Output of a DFT surrogate for real and hypothetical materials (not first-principles results).

Task: estimate the ML-r2SCAN result for HfZr$_{2}$Ni$_{9}$ [P4/mmm, no. 123].
Answer: electrical resistivity times electron mean free path (ρ·λ) for transport along the best axis 38.3 ×10⁻¹⁶ Ω m²

Q: What does ML-r2SCAN, against HSE06's band edges give for interstitial yttrium (Y$_{i}$) in cubic CaF$_{2}$?
A: The ionisation energy of the defect's deepest level with respect to the closer band edge is 1.95 eV.

Task: estimate the ML-r2SCAN result for the (01-12) surface of CrGaO2 [R-3m].
Answer: average surface stress (f$_{xx}$ + f$_{yy}$)/2 (positive in tension) 0.52 N/m

Q: What does ML-r2SCAN+rVV10 give for Nb$_{8}$Al$_{3}$Sb$_{3}$ [C2, no. 5]?
A: The density is 7.64 g/cm³.

Task: estimate the ML-r2SCAN+rVV10 result for RbNi$_{4}$Sb$_{12}$ [Im-3, no. 204].
Answer: Fermi-level spin polarization magnitude 7.2 %

Task: estimate the ML-r2SCAN result for Zr7Be2Ni16Ge11 [P4mm].
Answer: average acoustic velocity 3.56 km/s

Q: What does ML-HSE06 give for NaTl$_{2}$InF$_{6}$ [Fm-3m, no. 225]?
A: The predicted minimum direct band gap with spin-orbit coupling is 5.31 eV.

Task: estimate the ML-r2SCAN result for Nb2Ni9Rh [P4/mmm].
Answer: P-wave velocity V$_{P}$ 6.06 km/s

Q: What does ML-r2SCAN give for TlF$_{3}$ [R-3c, no. 167]?
A: The polaronic hole mass is 14.4 m₀.

Task: estimate the ML-r2SCAN+rVV10 result for Li$_{3}$NaNp$_{2}$S$_{6}$ [P2$_{1}$/c, no. 14].
Answer: valence band DOS mass 8.5 m₀

Task: estimate the ML-r2SCAN result for Ni5Ge7 [I4mm].
Answer: ratio of bulk modulus to shear modulus 2.61

Task: estimate the ML-r2SCAN+rVV10 result for PdTe [R-3m, no. 166].
Answer: maximum plasma frequency 6.68 eV

Q: What does ML-r2SCAN give for Ba$_{3}$WN$_{4}$ [Pmn2$_{1}$, no. 31]?
A: The predicted V(dE_g/dV) is -1.33 eV.

Q: What does ML-r2SCAN give for SrSc5In4Cu2Pd3 [P4mm]?
A: The gravimetric heat capacity at constant volume (298 K) is 0.293 J/g·K.

Task: estimate the ML-r2SCAN+U result for CuBS$_{3}$ [P1, no. 1].
Answer: elastic constant C$_{12}$ 32 GPa

Q: What does ML-r2SCAN give for Ti$_{2}$MnMoIr$_{2}$Sc$_{2}$ [P-4m2, no. 115]?
A: The fraction of daylight transmitted by a 10-nm-thick film is 21.2 %.